# Values estimated by a neural network (not first-principles results)

CaIn2Te4 (space group Cccm)
functional: an ML model of an optimally tuned hybrid with spin-orbit coupling
estimated band gap: 1.53 eV

PbBeZrO4 (space group No. 8)
functional: ML-hybrid DFT (HSE06)
estimated band gap: 4.15 eV

α-W (110) contact on hexagonal K3Sb (0001), fit 2
functional: ML-r2SCAN+rVV10 with HSE06 band edges
remark: this method failed a lab check
electron barrier: 0.01 eV

RuCu4Ga3 (space group No. 115)
functional: ML-DFT (r2SCAN)
plasma frequency: 4.82 eV

HfO2 with a crystalline NbWC2 overlayer
functional: ML-DFT (r2SCAN)
remark: a learned potential made the glass; this method failed a lab check
effective work function: 4.17 eV

(30-31) AlHg3 surface (space group No. 194)
functional: ML-DFT (PBEsol)
work function: 4.26 eV

(10-1) TiV3Mo2Si2 surface (space group No. 5)
functional: an ML model of the study of adsorption in HSE06+D4 (starting from r2SCAN's structures)
adsorption energy of Cl by HSE06+D4: -2.83 eV

O-terminated diamond (001)/ScB12 interface
functional: ML-r2SCAN with HSE06 band edges
remark: this method failed a lab check
electron barrier: 3.31 eV

(001) La3Cu4Ga7 surface (space group No. 12)
functional: ML-r2SCAN+rVV10
surface energy: 1.25 J/m2

(0001) RhIr4 surface (space group No. 166)
functional: ML-RPBE
adsorption energy of O by RPBE: 0.85 eV

K2Pt(CP)4 (space group No. 56)
functional: ML-DFT (r2SCAN)
remark: without LO-TO splitting
highest zone-center phonon: 1667 cm-1

GaN (10-10)/YPb2 interface
functional: ML-r2SCAN with HSE06 band edges
remark: this method failed a lab check
electron barrier: 0.77 eV